# Estimates from a network trained on simulations for known or invented materials (not first-principles results)

Within ML-r2SCAN+rVV10, Mo2CrSe4S2 [Pc, monoclinic] is found to have a plasma frequency of 1.1 eV.
Al8Fe5 [R-3m, rhombohedral] was studied in ML-r²SCAN, where its plasma frequency equals 2.5 eV.